Surrogate-model predictions

Task: estimate the ML-estimated r²SCAN+rVV10 result for a LuRh2(110)/RbDyO2(10-14) junction (remark: this method failed a lab check: work of separation).
Answer: interfacial work of separation 1.5 J/m²

Q: What does ML-estimated r²SCAN+rVV10 give for a NbRu(101)/PtCoO2(0001) junction?
A: The interfacial work of separation is 6.6 J/m².

Q: What does ML-estimated r²SCAN+rVV10 give for a GdInO3(10-10)/NiF2(110) junction?
A: The interfacial work of separation is 1.3 J/m².

Q: What does ML-estimated r²SCAN+rVV10 give for a Ti2InN(0001)/LaMg(100) junction?
A: The interfacial work of separation is 2.4 J/m².

Q: What does ML-estimated r²SCAN+rVV10 give for Pnma Ni2Ge(001) on I-42m Cu2CdSnTe4(001) (remark: this method failed a lab check: work of separation)?
A: The interfacial work of separation is 1.7 J/m².

Task: estimate the ML-estimated r²SCAN+rVV10 result for P-6m2 WC(10-10) on I4/mcm Nb5Si3(100).
Answer: interfacial work of separation 4.4 J/m²

Task: estimate the ML-estimated r²SCAN+rVV10 result for an Ag(100)/NdZn(110) junction.
Answer: interfacial work of separation 2.1 J/m²

Task: estimate the ML-estimated r²SCAN+rVV10 result for F-43m CdSe(100) on Pm-3m CsAu(100).
Answer: interfacial work of separation 1.2 J/m²

Q: What does ML-estimated r²SCAN+rVV10 give for a Fe(110)/NbB(111) junction?
A: The interfacial work of separation is 4.7 J/m².

Q: What does ML-estimated r²SCAN+rVV10 give for a Mo2C(010)/LiTl(100) junction?
A: The interfacial work of separation is 2.5 J/m².

Q: What does ML-estimated r²SCAN+rVV10 give for a W(110) coating on Ca-terminated CaSnO3(010) (remark: this method failed a lab check: a work of adhesion's change between two substrates)?
A: The interfacial work of separation is 1.6 J/m².

Q: What does ML-estimated r²SCAN+rVV10 give for a Ni3B(001)/V3Sn(100) junction?
A: The interfacial work of separation is 4.7 J/m².